Surrogate-model predictions

Within ML-predicted r²SCAN+rVV10, the HfSi (001)/tetragonal PbTiO₃ (100) interface (remark: this method failed a lab check: work of separation) is found to have a work of separation of 1.69 J m-2.

the WSi₂ (110)/In (110) interface was studied in ML-predicted r²SCAN+rVV10, where its work of separation equals 1.83 J m-2.

Pnma SrIn2O4(001) on P21/c La2SiO5(100) was studied in ML-predicted r²SCAN+rVV10, where its work of separation equals 1.27 J m-2.

Within ML-predicted r²SCAN+rVV10, the PtSe₂ (0001)/Zr₂Se (010) interface is found to have a work of separation of 2.18 J m-2.